Estimates, from a fitted model

# ML-estimated index n; ML-estimated thermal conductivity κ [W/(m K)]
Ce3N4 3.42, 4.56
NaSO3 1.49, 1.75
Pb0.589Cd0.292Sr0.0595Ca0.0595F2 1.71, 0.72
orthorhombic ZnNaSHO5 [Pnma] 1.60, 1.64
HgH4NO3 1.73, 1.01
SrCS3 2.08, 1.01
SrGe2(PrO4)2 1.88, 1.90
Ba6Ca5Tc2Ge6O27 1.84, 1.61
IrLiRb2F6 1.56, 1.28
K8Si6SeO18 1.52, 1.45
KGdCa2F8 1.42, 2.53
Lu3Gd6Ga5O21 1.95, 4.04
Sn2.82Ni0.18BF9 1.59, 0.85
S2Ag7C6NO9 2.07, 0.70
RbNaPrTaO5 [P4/nmm] 1.87, 1.37
WLi2O6H4 1.63, 1.64